Surrogate-model predictions

## hexagonal tungsten carbide (11$\bar{2}$0)/cubic LuMg(100)
ML-estimated r2SCAN+rVV10 results
work of separation (WoS): 3.73 J/m2

## Fd-3m LiGa(100) on P63/mmc Mg(10-10)
ML-estimated r2SCAN+rVV10 results
work of separation (WoS): 1.43 J/m2

## Fm-3m CeO2(111) on I-42d CuInS2(101)
ML-estimated r2SCAN+rVV10 results
work of separation (WoS): 0.7 J/m2

## cubic cobalt disilicide (111)/cubic ruthenium aluminide (111)
ML-estimated r2SCAN+rVV10 results
work of separation (WoS): 5.01 J/m2

## cubic cobalt aluminide (110)/β′-TaRu(101)
ML-estimated r2SCAN+rVV10 results
work of separation (WoS): 4.69 J/m2

## tetragonal tungsten disilicide (001)/cubic tin telluride (110)
ML-estimated r2SCAN+rVV10 results
remark: this method failed a lab check: work of separation
work of separation (WoS): 1.29 J/m2

## I41/amd Mo2N(001) on Fm-3m MgSe(100)
ML-estimated r2SCAN+rVV10 results
remark: this method failed a lab check: work of separation
work of separation (WoS): 1.17 J/m2

## Pm-3m TmAu(110) on Pnma Co2Si(101)
ML-estimated r2SCAN+rVV10 results
work of separation (WoS): 3.38 J/m2

## hexagonal Mo$_{2}$GaC(0001)/cubic PdCu$_{3}$(100)
ML-estimated r2SCAN+rVV10 results
work of separation (WoS): 4.5 J/m2

## P6/mmm YB2(10-11) on Fm-3m ErSb(100)
ML-estimated r2SCAN+rVV10 results
work of separation (WoS): 1.52 J/m2

## Cmcm SrSn(111) on I41/a CaWO4(101)
ML-estimated r2SCAN+rVV10 results
remark: this method failed a lab check: work of separation
work of separation (WoS): 0.61 J/m2

## tetragonal HfSiS(001)/trigonal MgAl$_{2}$C$_{2}$(0001)
ML-estimated r2SCAN+rVV10 results
remark: this method failed a lab check: work of separation
work of separation (WoS): 0.56 J/m2

## orthorhombic Ru$_{5}$Si$_{3}$(010)/cubic nickel monoaluminide (110)
ML-estimated r2SCAN+rVV10 results
work of separation (WoS): 3.59 J/m2

## R-3m NiBr2(0001) on Pm-3m Rb3AuO(110)
ML-estimated r2SCAN+rVV10 results
work of separation (WoS): 0.3 J/m2

## tetragonal Ga$_{2}$AsP(112) [zincblende (110)]/perovskite yttrium scandate (001)
ML-estimated r2SCAN+rVV10 results
work of separation (WoS): 1.57 J/m2

## P63/mcm Zr5Si3(10-11) on Fm-3m Pt(111)
ML-estimated r2SCAN+rVV10 results
work of separation (WoS): 4.99 J/m2

## cubic titanium carbide (100)/rutile ruthenium dioxide (101)
ML-estimated r2SCAN+rVV10 results
work of separation (WoS): 2.05 J/m2

## P63/mmc Zr(0001) on P63/mmc Hf(10-11)
ML-estimated r2SCAN+rVV10 results
work of separation (WoS): 3.84 J/m2

## bcc tantalum(100)/orthorhombic dicalcium silicide (001)
ML-estimated r2SCAN+rVV10 results
remark: this method failed a lab check: work of separation
work of separation (WoS): 1.9 J/m2

## orthorhombic Ir$_{2}$Si(001)/tetragonal Zr$_{2}$Ni(211)
ML-estimated r2SCAN+rVV10 results
work of separation (WoS): 4.99 J/m2

## cubic Co$_{2}$MnSi(111)/monoclinic tantalum triselenide (10$\bar{1}$)
ML-estimated r2SCAN+rVV10 results
work of separation (WoS): 1.77 J/m2

## zirconium(0001)/anti-CdI2-structured diniobium carbide (01$\bar{1}$2) interface
ML-estimated r2SCAN+rVV10 results
remark: this method has passed no lab check, and failed one on pairs that react
interfacial cleavage energy: 3.78 J/m2

## hexagonal manganese arsenide (10$\bar{1}$0)/tetragonal Ga$_{2}$AsP(100) [zincblende (110)]
ML-estimated r2SCAN+rVV10 results
remark: this method failed a lab check: work of separation
work of separation (WoS): 1.53 J/m2

## P6/mmm ZrB2(10-11) on P6/mmm MgB2(10-11)
ML-estimated r2SCAN+rVV10 results
work of separation (WoS): 5.02 J/m2